Estimates, from a fitted model

For each compound: ML-estimated bulk modulus [GPa]; ML-estimated shear modulus [GPa]; ML-estimated volume per atom [Å³ per atom]; ML-estimated T_m [K]
Fe2.91Ru0.09C | 180 76 9.77 1400
Mo0.9Se0.1O2 | 101 52 13.21 1400
PrAl2Hg2Rh | 92 42.7 19.86 1300
Ag3WO3F3 | 53 9.1 14.20 770
TbLaRh2Ga | 95 24.8 21.1 1400
CsCa(NH2)3 | 23.9 14.7 12.38 670
Ba3Ta2Cd0.99Co0.01O9 | 142 70 14.41 2100
Mg0.27Mn0.73Cr2O4 | 198 72 10.62 2300
N4O12Ru | 13.7 9.0 13.46 410
Gd6Ce | 34.3 20.3 33.3 1400
Zn2HfS4 | 60 28.1 21.1 1500
Sr2ZnSO6 | 110 44.4 12.35 1500
Na2Sr(CO3)2 | 49.6 23.6 12.56 1100
Zn0.74Fe0.18Mg0.0792Mn0.0008Al1.99O4 | 212 103 9.57 2000
Lu3GeO | 111 60 19.03 2100
CdMn2 | 84 46.3 16.32 1300